{"formula": "Sr2Ga6O11", "sg": "Pnnm, No. 58", "case": "substitutional Si on the Ga site", "xc": "ML-DD-RSH-CAM", "remark": "further charges may be stable", "transition level above valence band (+1/0) [eV]": 6.4}
{"formula": "Y2MgGe2", "sg": "Cmmm, No. 65", "case": "(201) surface plane", "xc": "ML-r2SCAN", "work function [eV]": 3.7}
{"formula": "Ga22Ge9Se69 glass", "xc": "an ML model of a learned potential", "density [g/cm³]": 4.3}
{"formula": "Cu3Au (111) on top of MgF2 (110)", "xc": "ML-r²SCAN+rVV10 with HSE06 band edges", "electron barrier [eV]": 3.1}
{"formula": "Na3Co2BiO6", "sg": "C2/m", "xc": "ML-HSE06", "electronic permittivity": 4.4}
{"formula": "CsNaSiS3", "sg": "P-1", "xc": "ML-r²SCAN+rVV10", "mean electron mass [m_e]": 1.4}
{"formula": "IrSi3As3", "sg": "Cm, No. 8", "xc": "ML-r2SCAN", "estimated band gap [eV]": 1.0}
{"formula": "Ti2Ga contact on diamond (100)", "xc": "ML-r²SCAN with HSE06 band edges", "remark": "this method failed a lab check", "electron barrier [eV]": 3.7}
{"formula": "Ta7Mg2S", "sg": "C2/m, No. 12", "xc": "ML-r²SCAN+rVV10", "bulk modulus [GPa]": 129}
{"formula": "Ni3Si (100) [Pm-3m] contact on C (111) [Fd-3m], fit 3", "xc": "ML-r²SCAN+rVV10 with HSE06 band edges", "remark": "this method failed a lab check", "electron barrier [eV]": 4.4}
{"formula": "Ba2(CN2)F2", "sg": "P21, No. 4", "xc": "ML-r2SCAN", "hole mass [m_e]": 6}
{"formula": "P-3m1 PtSe2(0001) on R-3m Ba3P2O8(0001)", "xc": "ML-r²SCAN+rVV10 with HSE06 band edges", "remark": "this method failed a lab check", "electron barrier [eV]": 5.6}
{"formula": "GeP2Se4", "sg": "R-3m, No. 166", "case": "(0001) surface plane", "xc": "ML-r²SCAN+rVV10", "ionization energy [eV]": 5.2}
{"formula": "ZnPtSeO6", "sg": "P21", "xc": "ML-r²SCAN+rVV10", "bulk modulus [GPa]": 182}
{"formula": "Np2VCl8", "sg": "R3, No. 146", "xc": "ML-HSE06", "estimated band gap [eV]": 3.0}
{"formula": "Zr3GeO8 (001) [I-42m]/Ca2PI (0001) [R-3m] junction", "xc": "ML-r²SCAN+rVV10", "remark": "this method failed a lab check", "work of separation [J/m²]": 0.2}
{"formula": "PbZrO3/LaInO3 heterostructure (substrate: Ca0.5Pb0.5Hf0.25Sn0.75O3(001))", "xc": "an ML model of a dielectric-dependent hybrid + spin-orbit coupling", "remark": "this method failed a lab check", "hole barrier from the first layer into the second [eV]": 0.7}
{"formula": "AgScZrO4", "sg": "Pmc21, No. 26", "case": "(010) surface plane", "xc": "ML-r2SCAN", "ionization energy [eV]": 6.2}
{"formula": "AlV4Te8", "sg": "R-3m, No. 166", "xc": "ML-r²SCAN+rVV10", "plasma frequency [eV]": 1.1}
{"formula": "ZrPd3 contact on AlN (0001)", "xc": "ML-r²SCAN with HSE06 band edges", "remark": "this method failed a lab check", "electron barrier [eV]": 2.9}
{"formula": "film of crystalline Ti3NbC4 on a-Al2O3, with 4.5 O/nm² at the interface", "xc": "ML-r2SCAN", "remark": "a learned potential made the glass", "unrelaxed work of separation [J/m²]": 2.6}
{"formula": "TaNb3Si4NiPd3", "sg": "R-3m", "xc": "ML-PBEsol", "shear modulus [GPa]": 83}
{"formula": "BaSn0.25Ti0.75O3/Sr0.5Ca0.5Hf0.25Sn0.75O3 heterostructure (substrate: LaScO3(001))", "xc": "an ML model of a dielectric-dependent hybrid + spin-orbit coupling", "remark": "this method failed a lab check", "hole barrier from the first layer into the second [eV]": 0.7}
{"formula": "LiPt2O5", "sg": "Cmmm, No. 65", "case": "(110) surface plane", "xc": "ML-r2SCAN", "work function [eV]": 6.3}
{"formula": "Bi2CuInO6", "sg": "Pbca, No. 61", "case": "(011) surface plane, from the bulk band edges", "xc": "ML-r2SCAN", "ionization energy [eV]": 5.3}
{"formula": "TaSb2 (10-1) [C2/m]/Cu3NbSe4 (100) [P-43m] junction", "xc": "ML-r²SCAN+rVV10", "remark": "this method failed a lab check", "work of separation [J/m²]": 0.6}
{"formula": "Ca3BeTeS6", "sg": "Ibam, No. 72", "xc": "ML-r2SCAN", "electronic permittivity by r2SCAN": 7.0}
{"formula": "amorphous Ta43La25Sc20Si12 oxide", "xc": "ML-r2SCAN", "remark": "a learned potential made the glass", "formation energy [eV/atom]": -3.3}
{"formula": "manganese", "sg": "P4132, No. 213", "case": "dilute Sn solute", "xc": "ML-r2SCAN", "heat of solution from its element [eV]": -0.1}
{"formula": "film of Sr3Fe on a-ZrO2, with 7 O/nm² at the interface", "xc": "ML-r2SCAN", "remark": "a learned potential made the glass; this method failed a lab check", "effective work function [eV]": 3.5}
{"formula": "phosphorus trifluoride", "sg": "P213, No. 198", "case": "(210) surface plane", "xc": "ML-r²SCAN+rVV10", "surface energy [J/m2]": 0.1}
{"formula": "In0.375Al0.1875Ga0.4375As/AlGaAs (81.25% Al) heterostructure (substrate: GaAs(001))", "xc": "ML-HSE06 + spin-orbit coupling", "remark": "this method failed a lab check", "electron barrier from the first layer into the second [eV]": 0.3}